Estimates for ideal, clean interfaces

Compound & Method & Remark & Work of separation [J/m²] \\
\hline
P63/mmc Lu(10-11) on Pmn21 WTe2(001) & ML-estimated r2SCAN+rVV10 & - & 1.96 \\
TiGe$_2$ (001) [Fddd] with a ZrNi$_3$ (10-10) [P6$_3$/mmc] overlayer & ML-estimated r2SCAN+rVV10 & - & 4.22 \\
Mg (0001) [P6$_3$/mmc] with a Pt$_2$Si (112) [I4/mmm] overlayer & ML-estimated r2SCAN+rVV10 & - & 2.83 \\
Cmcm VB(001) on R-3m RbDyO2(10-11) & ML-estimated r2SCAN+rVV10 & this method failed a lab check: work of separation & 0.62 \\
Cu3Au(111) on SrF2(111) (fluorite structure) & ML-estimated r2SCAN+rVV10 & this method failed a lab check: a work of adhesion's change between two substrates & 0.48 \\
Fm-3m Rh(111) on Cmc21 Cs2S3(110) & ML-estimated r2SCAN+rVV10 & this method failed a lab check: work of separation & 1.05 \\
Y$_2$C$_3$ (100) [I-43d] with a SrPd$_2$ (100) [Fd-3m] overlayer & ML-estimated r2SCAN+rVV10 & - & 2.71 \\
Pbcn W2C(101) on Fd-3m Ti2C(111) & ML-estimated r2SCAN+rVV10 & - & 5.07 \\
Pm-3m ThRh3(111) on P63/mmc Re(0001) & ML-estimated r2SCAN+rVV10 & - & 4.3 \\
P63/mmc ScAl3C3(0001) on Fm-3m Li2S(111) & ML-estimated r2SCAN+rVV10 & - & 1.77 \\
InF$_3$ (10-14) [R-3c] with a LaMg$_3$ (110) [Fm-3m] overlayer & ML-estimated r2SCAN+rVV10 & this method failed a lab check: work of separation & 4.51 \\
Ni(111) on MgSiN2(100) (β-NaFeO2 structure) & ML-estimated r2SCAN+rVV10 & this method failed its lab check & 2.39 \\
PrOCl (001) [P4/nmm] with a Cr$_3$Si (100) [Pm-3n] overlayer & ML-estimated r2SCAN+rVV10 & this method failed a lab check: work of separation & 0.68 \\
I4/mcm CuAl2(101) on Fm-3m Co2MnGa(100) & ML-estimated r2SCAN+rVV10 & - & 3.97 \\
MgPdF$_6$ (0001) [R-3] with a WSe$_2$ (0001) [P6$_3$/mmc] overlayer & ML-estimated r2SCAN+rVV10 & - & 0.46 \\
RbYS$_2$ (11-20) [R-3m] with a RbHoS$_2$ (11-20) [R-3m] overlayer & ML-estimated r2SCAN+rVV10 & - & 0.56 \\
film of RuAl (110) on SrMoO$_4$ (001) & ML-estimated r2SCAN+rVV10 & this method failed a lab check: a work of adhesion's change between two substrates & 0.9 \\
Mg (0001) [P6$_3$/mmc] with a V (111) [Im-3m] overlayer & ML-estimated r2SCAN+rVV10 & - & 2.45 \\
BeS (110) [F-43m] with a SiO$_2$ (110) [I-42d] overlayer & ML-estimated r2SCAN+rVV10 & - & 1.31 \\
Fm-3m ScSb(100) on P42/mnm MgSb2O6(100) & ML-estimated r2SCAN+rVV10 & this method failed a lab check: work of separation & 1.63 \\
MgPd (100) [Pm-3m] with a Nb$_6$C$_5$ (110) [C2/m] overlayer & ML-estimated r2SCAN+rVV10 & - & 3.1 \\
ZrO$_2$ (110) [Pca2$_1$] with a MgSiN$_2$ (010) [Pna2$_1$] overlayer & ML-estimated r2SCAN+rVV10 & - & 2.38 \\
I4/mcm Mo2B(001) on I4/mmm Y2BiO2(001) & ML-estimated r2SCAN+rVV10 & - & 3.3 \\
TaTe$_4$ (100) [P4/mcc] with a PdSi (111) [Pnma] overlayer & ML-estimated r2SCAN+rVV10 & - & 0.98 \\